- InP/Zn$_{0.375}$Hg$_{0.625}$Se interface on a (001) GaAs substrate: ML-HSE06 + spin-orbit coupling (remark: this method failed a lab check) electron barrier from the first layer into the second -0.86 eV
- In$_{0.1875}$Ga$_{0.8125}$As$_{0.625}$Sb$_{0.375}$/InP$_{0.875}$As$_{0.125}$ interface on a (001) InP substrate: ML-HSE06 + spin-orbit coupling (remark: this method failed a lab check) electron barrier from the first layer into the second -0.03 eV